These calculated values have been blurred a little, so none is exact.

The approximate HSE number for the transition level below conduction band (+2/0) of Al on Y's site next to N on O's site in cubic Y2O3 (Ia-3) is about 2.9 eV.
Note on the 1L-PtS₂/TaSe₂ interface: unrelaxed work of separation with approximate r2SCAN+rVV10 is 0.53 J/m².
We consider Fd-3m TiW(111) [bcc (111)] on I-42d MgSiAs2(100) (remark: this method failed a lab check: work of separation), for which the approximate r2SCAN+rVV10 work of separation is 3.49 J/m².
The hole barrier for ZrRu2 on ZnS(001) (remark: this method failed its lab check), according to approximate r2SCAN with HSE06 band edges, is 2.67 eV.
In the approximate r2SCAN+rVV10 description of ScSe(100) (Fm-3m)/Ho(10-10) (P6₃/mmc), the work of separation is about 1.44 J/m².
At the approximate HSE06 (Ansatz, unrelaxed) level, the shift of the electron barrier for P for Si in plane 5 (site 1, with 4 Si as neighbours) at a contact of amorphous Co0.50Si0.50 on Si, sample 1 is -1.0 eV.
Approximate HSE migration barrier (in all three dimensions) for interstitial arsenic (Asᵢ) diffusion in 3C-silicon carbide (+1 charge state, unpaired electrons: 2) (remark: If the spin changes on the way, to 0 unpaired electrons, the barrier in r2SCAN could be as low as 3.18 eV; If the spin changes on the way, to 0 unpaired electrons, the barrier in HSE06 could be as low as 3.10 eV): 3.50 eV.
Approximate HSE puts the metastable transition level below conduction band (+1/0) for Cd on Ga's site next to a vacancy of P in zinc-blende GaP (F-43m) at about 2.6 eV.
Approximate HSE binding energy (positive if they attract) (between neutral defects) for a carbon–lanthanum defect pair (CO–LaHf) in ferroelectric orthorhombic hafnium oxide: 3.3 eV.
Within the approximate HSE approximation, the transition level below conduction band (0/-1) for a silicon–vacancy defect pair (SiAl–VLa) in rhombohedral lanthanum aluminate (#167) (remark: the host may rearrange around Si_Al–v_La(0)) takes the value about 4.9 eV.
Within the approximate HSE approximation, the binding energy (positive if they attract) (Fermi level at mid-gap) for Hf on Zr's site next to Sc on Zr's site in monoclinic ZrO2 (P21/c) takes the value -0.01 eV.
Going by approximate r²SCAN, the migration barrier (in all three dimensions) for vacancy-mediated zinc diffusion on the calcium sublattice in fluorite-type calcium fluoride (-2 charge state) should be 1.87 eV.
If approximate r²SCAN is used for vacancy-mediated zinc diffusion on the platinum sublattice in fcc platinum, the resulting solute-vacancy binding energy (positive if they attract) is 0.01 eV.
The approximate PBE0 transition level above valence band (+2/+1) for Ti on Mg's site next to a vacancy of Mg in MgO (Fm-3m) is 0.84 eV.
When B replacing Al or Ga at the interface of Al₀.₂₅Ga₀.₇₅As grown on GaAs(001) (0.78×10¹⁴ per cm²) is treated with approximate r²SCAN, the segregation energy (from the interior of Al0.25Ga0.75As) is 0.05 eV.
For the lowest energy found relative to the nearest pair (charge +2, 4.3 Å apart) for a gallium–vacancy defect pair (GaIn–VO) in bixbyite indium oxide, the approximate r²SCAN value is about 0.68 eV.
In this work, the work of separation for Cr(110) on BaF2(111) (fluorite structure) (remark: this method failed a lab check: a work of adhesion's change between two substrates) at the approximate r2SCAN+rVV10 level is 0.6 J/m².
